These calculated values have been blurred a little, so none is exact.

What does approximate HSE give for the metastable (-/2-) defect level below the bottom of the conduction band of Ge on Ga's site next to a vacancy of Ga in β-Ga2O3 (C2/m)? 2.42 eV.
Approximate HSE metastable (-/2-) defect level below the bottom of the conduction band for an aluminum vacancy defect complexed with nitrogen incorporated on the oxygen sublattice in θ-alumina (C2/m, no. 12) (remark: N_O–v_Al can rearrange into a lower defect): about 4.32 eV.
For the metastable (0/-) defect level below the bottom of the conduction band of hafnium incorporated on the zirconium sublattice complexed with carbon incorporated on the oxygen sublattice in monoclinic zirconia, approximate HSE yields 1.9 eV.
Modelling calcium incorporated on the zirconium sublattice complexed with carbon incorporated on the oxygen sublattice in baddeleyite (zirconia) with approximate HSE, one finds that the metastable (0/-) defect level below the bottom of the conduction band is about 1.88 eV.
Modelling sulfur incorporated on the oxygen sublattice complexed with calcium incorporated on the hafnium sublattice in monoclinic hafnium oxide (remark: Ca_Hf–S_O(+4) may not be converged) with approximate HSE, one finds that the metastable (4+/3+) defect level below the bottom of the conduction band is about 4.20 eV.
For antisite silicon on the hafnium sublattice complexed with antisite silicon on the hafnium sublattice in hafnium silicate (I4₁/amd, no. 141), we find the approximate HSE metastable (0/-) defect level below the bottom of the conduction band to be 2.85 eV.
The predicted metastable (2-/3-) defect level below the bottom of the conduction band for a gallium vacancy defect complexed with nitrogen incorporated on the oxygen sublattice in β-gallium oxide (remark: N_O–v_Ga can rearrange into a lower defect), using approximate HSE, is about 1.0 eV.
Using approximate HSE, we find that the metastable (0/-) defect level below the bottom of the conduction band for silicon incorporated on the aluminum sublattice complexed with lanthanum incorporated on the aluminum sublattice in sapphire (alumina) is 2.1 eV.
System: a hafnium vacancy defect complexed with silicon incorporated on the hafnium sublattice in hafnium oxide (Pca2₁, no. 29) (remark: the host may rearrange around Si_Hf–v_Hf(-2)); functional: approximate HSE; metastable (2-/3-) defect level below the bottom of the conduction band: about 4.22 eV.
Using approximate HSE, we find that the metastable donor ionization energy (+/0) for interstitial H in hexagonal La2O3 (P-3m1) is 0.54 eV.
